# Properties predicted by machine learning for real and hypothetical materials

ML-r²SCAN+rVV10 run on chalcopyrite BeGeAs2, (211) slab, from the bulk band edges finished: IP = 5.08 eV